Values estimated by a neural network for known or invented materials (not first-principles results).

With ML-r2SCAN+rVV10, we obtain for Ba4Sb2O(001) [I4/mmm] on InGaP2(001) [P-4m2] [zincblende (100)] (remark: this method failed a lab check) an interface separation energy of 0.92 J m⁻².
With ML-r2SCAN+rVV10, we obtain for CaF2(111) [Fm-3m] on Ca2Sn(001) [Pnma] (remark: this method failed a lab check) an interface separation energy of 0.54 J m⁻².
Calculations on Ir3Si4(100) [Pnma] on HfZrO4(001) [P-1] [baddeleyite (001)] with ML-r2SCAN+rVV10 (remark: this method failed a lab check) yield an interface separation energy of 1.98 J m⁻².
With ML-r2SCAN+rVV10, we obtain for BaTiO3(11-20) [R3m] on SrHfAs2(001) [P4/nmm] (remark: this method failed a lab check) an interface separation energy of 0.82 J m⁻².
With ML-r2SCAN+rVV10, we obtain for InNbO4(010) [P2/c] on Cr(110) [Im-3m], coincidence cell 2 (remark: this method failed a lab check) an interface separation energy of 2.94 J m⁻².
Calculations on WN(0001) [P-6m2] on Ti2AlC(0001) [P63/mmc] with ML-r2SCAN+rVV10 (remark: this method failed a lab check) yield an interface separation energy of 6.63 J m⁻².
With ML-r2SCAN+rVV10, we obtain for BeO(11-20) [P63mc] on CsS(011) [Immm] (remark: this method failed a lab check) an interface separation energy of 0.23 J m⁻².
With ML-r2SCAN+rVV10, we obtain for TiAl3(001) [I4/mmm] on Cu2S(102) [P43212] (remark: this method failed a lab check) an interface separation energy of 2.47 J m⁻².
With ML-r2SCAN+rVV10, we obtain for P-4m2 Si3Ge(112) [diamond structure (110)] on I-42d CuInSe2(110), fit 2 (remark: this method failed a lab check) an interface separation energy of 1.77 J m⁻².
With ML-r2SCAN+rVV10, we obtain for TeO3(0001) [R-3c] on RbNdS2(10-14) [R-3m] (remark: this method failed a lab check) an interface separation energy of 1.92 J m⁻².
Calculations on MoSi2(001) [I4/mmm] on CdZnTe2(100) [P-4m2] [zincblende (110)] with ML-r2SCAN+rVV10 (remark: this method failed a lab check) yield an interface separation energy of 0.92 J m⁻².
Calculations on KMgF3(100) [Pm-3m] on LuIr2(110) [Fd-3m] with ML-r2SCAN+rVV10 (remark: this method failed a lab check) yield an interface separation energy of 1.35 J m⁻².
Calculations on NbIr3(110) [Pm-3m] on SrTiO3(110) [Pm-3m] with ML-r2SCAN+rVV10 (remark: this method failed a lab check) yield an interface separation energy of 2.28 J m⁻².
With ML-r2SCAN+rVV10, we obtain for Si(100) [Fd-3m] on PaAs2(001) [P4/nmm] (remark: this method failed a lab check) an interface separation energy of 1.70 J m⁻².
With ML-r2SCAN+rVV10, we obtain for V2GaC(0001) [P63/mmc] on LaRu2(110) [Fd-3m] (remark: this method failed a lab check) an interface separation energy of 4.53 J m⁻².
With ML-r2SCAN+rVV10, we obtain for TaN(10-10) [P-6m2] on GeTe(110) [Fm-3m] (remark: this method failed a lab check) an interface separation energy of 0.58 J m⁻².